* Cd7AlP16 (space group P1): ML-r²SCANh predicted band gap 0.88 eV
* NaSn (space group I41/acd): ML-r2SCAN mean lattice thermal conductivity with one isotope of each element at 300 K by the Boltzmann equation in r2SCAN 0.47 W/(m K)
* Sr3Sc2O6 (space group R-3): ML-r²SCANh electronic permittivity 3.55
* Mg3TiCo2 (space group Fd-3m), (311)-oriented surface: ML-r2SCAN surface energy 1.45 J/m²
* Ti3Rh4P (space group Pmma): ML-r2SCAN formation energy -0.89 eV per atom
* MnV6Ni3N7 (space group Pm): ML-r2SCAN shear modulus 145 GPa
* Nb5C2 (space group C2/c), C migration by the interstitial mechanism, path: the easiest: ML-r²SCAN on a learned potential's paths migration barrier 1.70 eV
* As2HgBi (space group I4/mmm), (114)-oriented surface: ML-r²SCAN+rVV10 work function 4.44 eV
* Ag3AlSe3 (space group P2_1/c), (10-2)-oriented surface, from the bulk band edges: ML-HSE06 ionization energy 5.91 eV
* Y4Ir7Ga6 (space group Im-3m): ML-r2SCAN bulk modulus 156 GPa
* cubic Ge (100)/tetragonal PbBrF (001) interface: ML-r²SCAN+rVV10 with HSE06 band edges valence offset (film less substrate) 2.91 eV
* SrMg7Zn5 (space group Imm2): ML-r2SCAN plasma frequency 4.99 eV
* Sr2CuHgO4 (space group P4/mmm), O(i) migration, ion charge: -2, path: the easiest: ML-HSE06 on a learned potential's paths migration barrier 1.00 eV
* Sr4GeSe5 (space group I4): ML-r²SCAN+rVV10 hole mass 1.31 m_e
* amorphous As22Ge21Si18S39: ML-r²SCAN+D3 (remark: a learned potential made the glass) formation energy -0.24 eV/atom
* BrMgSb11 (space group C2/m): ML-r²SCAN+rVV10 shear modulus 14.2 GPa
* Ni-In-Al glass (21 at.% In and 11 at.% Al, balance Ni): ML-r2SCAN (remark: a learned potential made the glass) density 8.35 g/cm³
* Au (111) deposited on Nb2C (0001) (anti-CdI2 type): ML-r²SCAN+rVV10 (remark: this method failed a lab check) work of separation 4.11 J/m²
* OsAs2O7 (space group C2): ML-r²SCAN+rVV10 electron effective mass 3.5 electron masses
* NaSiO(OH)3 (space group P213): ML-r²SCAN+rVV10 electron effective mass 0.48 electron masses
* Ba7Ca2Nb2TlInO17 (space group Cm), (010)-oriented surface: ML-r2SCAN ionization energy 4.33 eV
* tin lithium hafnium indium oxide glass (Li/(Sn+Li+Hf+In) = 0.26, Hf/(Sn+Li+Hf+In) = 0.22, In/(Sn+Li+Hf+In) = 0.1): ML-r²SCAN+rVV10 (remark: a learned potential made the glass) density 6.70 g/cm³
* SrSn0.5Ge0.5O3/CaHfO3, pseudomorphic on SrTiO3(001): an ML model of a dielectric-dependent hybrid + spin-orbit coupling (remark: this method failed a lab check) electron barrier from the first layer into the second 3.28 eV
* SrCs2HfF8 (space group Pmmm): ML-r2SCAN electron effective mass 0.86 electron masses